Learned estimates of DFT results for real and hypothetical materials

Calculations on cubic Al₄AsS₈ (F4̄3m, no. 216) with ML-r²SCAN yield an interband ε2 (3 eV) of 3.00.